Machine-learning estimates, not calculations

ML-estimated r2SCAN+rVV10 run on P63/mmc K3Sb(0001) on F-43m SiC(111)B finished: ideal work of separation = 1.79 J/m^2
ML-estimated r2SCAN+rVV10 run on Pm-3m iron rhodium (100) covered by P-3m1 Co2AlSi2 (11-20) finished: ideal work of separation = 3.63 J/m^2